Machine-learning estimates for real and hypothetical materials:

film of Mo(110) on Gd₂Sn₂O₇(110) by ML-r²SCAN+rVV10 with HSE06 band edges (remark: this method failed a lab check; 4f levels left out) -> electron barrier 1.03 eV
P-6m2 WC(10-10) on I41/a SrWO4(001) by ML-r²SCAN+rVV10 with HSE06 band edges (remark: this method failed a lab check) -> electron barrier 2.43 eV
film of Ni₂Si(100) on CaS(100) by ML-r²SCAN+rVV10 with HSE06 band edges (remark: this method failed a lab check) -> electron barrier 1.15 eV
film of Fe₃O₄(100) on CaNb₂O₄(100) by ML-r²SCAN+rVV10 with HSE06 band edges (remark: this method failed a lab check) -> electron barrier 1.68 eV